# Estimates from a network trained on simulations for materials that may not exist

| formula | symmetry | case | theory | remark | (+/0) charge transition level above the VBM [eV] |
|---|---|---|---|---|---|
| TiGe2O6 | C2/c | Ti-site vanadium | ML-HSE06 | further charges may be stable | 2.20 |
| Li2LaIO6 | R3 | La-site Cr (CrLa) | ML-DD-RSH-CAM | further charges may be stable | 1.61 |
| Tl6Zn4Mo2O17 | P1 | missing O atom (VO) | ML-r2SCAN with HSE06 band edges | further charges may be stable | 1.23 |
| Ca3In2As4 | C2/c | In on Ca's site | ML-DD-RSH-CAM | further charges may be stable | 0.55 |
| LaBiS3 | P2_1/c | S-site F (FS) | ML-r2SCAN with HSE06 band edges | further charges may be stable | 1.74 |
| YVO4 | I4_1/a | vanadium-site Mo (Mo(V)) | ML-HSE06 | further charges may be stable | 3.46 |
| Ta4TiGeO14 | C2 | H interstitial (H(i)) | ML-HSE06 | further charges may be stable | 3.72 |
| AgCuZnSnTe4 | I-4 | H interstitial (H(i)) | ML-HSE06 | further charges may be stable | 0.41 |
| AlN | Fm-3m | As on N's site | ML-r2SCAN with HSE06 band edges | further charges may be stable | 1.08 |
| Sr3Ti2O7 | I4/mmm | missing Ti atom (VTi) | ML-HSE06 | further charges may be stable | 1.02 |
| GaAl2P3 | Cc | Si on Ga's site | ML-r2SCAN with HSE06 band edges | further charges may be stable | 2.23 |
| C4H9CuNO3 | P6_3mc | Cu self-interstitial (Cu(i)) | ML-HSE06 | further charges may be stable | 3.00 |
| CaZrS3 | Pnma | Zr-site Mo (MoZr) | ML-r2SCAN with HSE06 band edges | further charges may be stable | 0.90 |
| HfTiO4 | P2/c | Cl on O's site | ML-HSE06 | further charges may be stable | 3.97 |
| YAsO3 | P2_1/c | missing O atom (VO) | ML-r2SCAN+rVV10 with HSE06 band edges | further charges may be stable | 2.06 |
| La2O2S | P-3m1 | La-site Li (LiLa) | ML-r2SCAN with HSE06 band edges | further charges may be stable | 0.64 |
| NaDySe2 | R-3m | Dy-site Nd (NdDy) | ML-HSE06 | further charges may be stable; 4f levels left out | 0.01 |
| Sr4CaO5 | I4/m | Sn on Ca's site | ML-HSE06 | further charges may be stable | 3.00 |
| Ba2MgBi2 | Cmc2_1 | Mg-site Al (AlMg) | ML-r2SCAN+rVV10 with HSE06 band edges | further charges may be stable | 0.95 |
| Y3Au3Bi4 | I-43d | Y-site Pt (PtY) | ML-r2SCAN+rVV10 with HSE06 band edges | further charges may be stable | 0.13 |
| CaZn7O8 | Cm | Ca self-interstitial (Ca(i)) | ML-HSE06 | further charges may be stable | 2.76 |
| ZnO | P6_3mc | Zn-site Al (AlZn) | ML-HSE06 | further charges may be stable | 2.47 |
| SnOF2 | P2_1 | O-site S (SO) | ML-r2SCAN with HSE06 band edges | further charges may be stable | 1.77 |
| Zn2V2O7 | C2/c | O-site P (P(O)) | ML-HSE06 | further charges may be stable | 2.53 |
| La2O3 | C2/m | La-site Ce (CeLa) | ML-r2SCAN with HSE06 band edges | further charges may be stable | 3.23 |
| Al2SnO4F2 | Pnma | F-on-O antisite defect (FO) | ML-r2SCAN with HSE06 band edges | further charges may be stable | 4.35 |
| Na2S | Fm-3m | S-site P (PS) | ML-r2SCAN with HSE06 band edges | further charges may be stable | 0.80 |
| Sc2Si2O7 | I4mm | O-site F (FO) | ML-r2SCAN with HSE06 band edges | further charges may be stable | 5.06 |
| HgCd2Te3 | Cmc2_1 | Cd-site La (LaCd) | ML-HSE06 | further charges may be stable | 1.05 |
| Bi2In4O9 | Pbam | Bi-on-In antisite defect (BiIn) | ML-r2SCAN with HSE06 band edges | further charges may be stable | 1.67 |
| La2MgGeO6 | R-3 | La-site Er (ErLa) | ML-r2SCAN with HSE06 band edges | further charges may be stable; 4f levels left out | 0.65 |
| cuprite (Cu2O) | - | O-site F (FO) | ML-HSE06 | further charges may be stable | 0.34 |